Estimates, from a fitted model

# ML-estimated band gap [electron volts]; ML-estimated shear modulus [GPa]
Si0.02Ge0.98 is 0.74 50
RbLa2Ag3Te5 is 1.4 16
CrH9Cl3N3 is 3.0 12
Lu0.5La0.5VO4 is 3.4 45
Cu0.25Ag0.75Cl is 3.0 6.7
HgTe4Ga2 is 1.3 18
Cu2Zn0.05Cd0.95SnS4 is 1.4 25
K6Nb0.5Ta0.5P3O is 1.6 10
Sr2HgAs2 is 0.72 26
NaNb2PTe10 is 0.61 12
Ta3AgS2O12 is 3.5 38
monoclinic LaEu2Ag5S6 [C2/m] is 1.6 23
Tb4.95Gd0.05AgS8 is 2.3 35
Mo0.08Cr1.92ZrO8 is 2.2 26
Cd0.85Ca0.15O2H0.24 is 3.0 29
Tl2Co2PdCl8 is 2.2 7.8